# Properties predicted by machine learning for real and hypothetical materials (not simulated directly)

- Cd(0001)/BeS(111)B stack: ML-r2SCAN+rVV10 (remark: this method failed a lab check) work of separation 0.70 J/m²
- S2 Sc1 Si2 Zr3 [P3m1, trigonal]: ML-r²SCAN shear modulus 71 GPa
- Cl14 Cr1 Na3 Rb1 Sn2 Ti1 [P-1, triclinic]: ML-HSE predicted band gap 2.35 eV
- diphosphorus trisulfide [Pnn2, orthorhombic]: ML-r2SCAN+rVV10 predicted band gap 2.24 eV
- Au2 Er1 Y1 [Fm-3m, cubic]: ML-r²SCAN bulk modulus 99 GPa
- amorphous Si48B43Zr9 oxide: ML-r2SCAN+rVV10 (remark: a learned potential made the glass) formation energy -2.85 eV/atom
- Ti2N(110) (anti-rutile structure)–CuPd(110) interface: ML-r2SCAN+rVV10 (remark: this method failed a lab check) work of separation 3.74 J/m²
- K2 Se4 Zn3 [Ibam, orthorhombic]: ML-HSE06+SOC hole mass 0.99 m_e